# Learned estimates of DFT results for possibly hypothetical materials (not simulated directly)

Task: estimate the ML-GW (G0W0@r2SCAN) result for Sr₃SbN [P6₃/mmc].
Answer: predicted energy gap including spin-orbit interaction 1.66 eV

Task: estimate the ML-r²SCAN result for ZrS [I4₁md].
Answer: predicted energy gap including spin-orbit interaction 0.01 eV

Q: What does ML-HSE06 give for FrHgAlF6 [P312]?
A: The predicted energy gap including spin-orbit interaction is 4.99 eV.

Task: estimate the ML-r²SCAN result for AuAgSc₂Si₂ [P-6m2].
Answer: predicted energy gap including spin-orbit interaction 0.00 eV

Task: estimate the ML-HSE06 result for Bi₁₂Sn₃₂Ni₂₇Cu₉ [Cmmm].
Answer: predicted energy gap including spin-orbit interaction 0.00 eV

Q: What does ML-HSE06 give for C12H16N6S20Zn [P-1]?
A: The predicted energy gap including spin-orbit interaction is 2.98 eV.

Task: estimate the ML-r²SCAN result for Sr2PdAu3Ge4 [P4/mmm].
Answer: predicted energy gap including spin-orbit interaction 0.00 eV

Task: estimate the ML-HSE06 result for BaZnS₂O₈ [P-3].
Answer: predicted energy gap including spin-orbit interaction 7.37 eV